Estimated by a model fitted to DFT

When the Pt$_{C}$–V$_{Si}$ complex in 4H-SiC is calculated with estimated DFT-HSE06 (remark: shallow levels aren't counted), the ε(2−/−) − E$_{v}$ is 2.39 eV.